## Al3Cd/SiO2 interface
ML-r²SCAN results
remark: a learned potential made the glass
unrelaxed work of separation: 0.6 J/m²

## Si–TixSi1−xO2 (x = 0.8) interface
ML-r2SCAN with hybrid band edges results
remark: a learned potential made the glass; this method failed a lab check
electron barrier: 0.4 eV